Estimates for ideal, clean interfaces

Formula	Theory	Interface separation energy [J/m²]
P63mc Ru7B3(10-10) on P4/mmm NbIr(110)	estimated r²SCAN+rVV10	5.26